## Ba4MgSi2N6 in Fddd, C on N's site
ML-HSE results
remark: further charges may be stable
(0/1−) level relative to the valence band maximum: 1.18 eV

## wurtz-kesterite Cu2ZnSiS4, Zn-site Li
ML-HSE results
remark: further charges may be stable
(0/1−) level relative to the valence band maximum: 0.15 eV

## CsRbSiSe2S in Pnma, no. 62, Si-site N
ML-DD-RSH-CAM results
remark: further charges may be stable
(0/1−) level relative to the valence band maximum: 2.51 eV

## Be9Cd3Hg4O16 in P3c1, no. 158, vacancy on the O sublattice
ML-HSE results
remark: further charges may be stable
(0/1−) level relative to the valence band maximum: 2.14 eV

## GeSe2 in P2_1/c, no. 14, Se-site N
ML-r2SCAN+rVV10 with HSE06 band edges results
remark: further charges may be stable
(0/1−) level relative to the valence band maximum: 0.84 eV

## CsAsSe2 in Pbca, no. 61, Se-site Br
ML-HSE results
remark: further charges may be stable
(0/1−) level relative to the valence band maximum: 1.23 eV

## SrIn2S4 in Fddd, no. 70, S-site N
ML-r2SCAN+rVV10 with HSE06 band edges results
remark: further charges may be stable
(0/1−) level relative to the valence band maximum: 1.23 eV

## Ga3WN5 in P21, Li on W's site
ML-DD-RSH-CAM results
remark: further charges may be stable
(0/1−) level relative to the valence band maximum: 1.99 eV

## Y3CuGeS7 in P6_3, no. 173, S-site N
ML-r2SCAN with HSE06 band edges results
remark: further charges may be stable
(0/1−) level relative to the valence band maximum: 0.66 eV

## MgSnAsP in I2_12_12_1, no. 24, vacancy on the P sublattice
ML-DD-RSH-CAM results
remark: further charges may be stable
(0/1−) level relative to the valence band maximum: 1.09 eV

## AgZn2InTe4 in I-42m, Mg on In's site
ML-r2SCAN+rVV10 with HSE06 band edges results
remark: further charges may be stable
(0/1−) level relative to the valence band maximum: 0.04 eV

## CaZn3S4 in P-43m, no. 215, Ca-site Co
ML-r2SCAN with HSE06 band edges results
remark: further charges may be stable
(0/1−) level relative to the valence band maximum: 2.87 eV

## half-Heusler TmPtSb, Sb-site N
ML-r2SCAN with HSE06 band edges results
remark: further charges may be stable; 4f levels left out
(0/1−) level relative to the valence band maximum: 0.14 eV

## ordered In0.2Al0.8Sb in Imm2, no. 44, In-site Mg
ML-r2SCAN+rVV10 with HSE06 band edges results
remark: further charges may be stable
(0/1−) level relative to the valence band maximum: 0.02 eV

## ordered CdSn0.5Si0.5As2 in I-4, no. 82, Cd-site Li
ML-r2SCAN+rVV10 with HSE06 band edges results
remark: further charges may be stable
(0/1−) level relative to the valence band maximum: 0.02 eV

## LiGaSe2 in Pna21, Se on Ga's site
ML-HSE results
remark: further charges may be stable
(0/1−) level relative to the valence band maximum: 1.56 eV

## Sr2V2O7 in C2/m, no. 12, vacancy on the vanadium sublattice
ML-r2SCAN with HSE06 band edges results
remark: further charges may be stable
(0/1−) level relative to the valence band maximum: 2.66 eV

## CsDyS4 in P4/nbm, no. 125, S-site As
ML-HSE results
remark: further charges may be stable; 4f levels left out
(0/1−) level relative to the valence band maximum: 0.63 eV

## GaAl2P3 in Cc, no. 9, Ga-site vanadium
ML-r2SCAN with HSE06 band edges results
remark: further charges may be stable
(0/1−) level relative to the valence band maximum: 2.01 eV

## ZnAs2 in P4_32_12, no. 96, vacancy on the As sublattice
ML-HSE results
remark: further charges may be stable
(0/1−) level relative to the valence band maximum: 0.93 eV

## ordered CuGa0.5Al0.5O2 in P-3m1, no. 164, O-site Ca
ML-r2SCAN with HSE06 band edges results
remark: further charges may be stable
(0/1−) level relative to the valence band maximum: 2.09 eV

## AlN in P63mc, Fe on Al's site
ML-HSE results
remark: further charges may be stable
(0/1−) level relative to the valence band maximum: 3.42 eV

## La15Hf2Cu7Se2S28 in P4_2mc, no. 105, vacancy on the S sublattice
ML-DD-RSH-CAM results
remark: further charges may be stable
(0/1−) level relative to the valence band maximum: 2.16 eV

## RbCdCl3 in Pnma, no. 62, Cd-site Nb
ML-HSE results
remark: further charges may be stable
(0/1−) level relative to the valence band maximum: 4.80 eV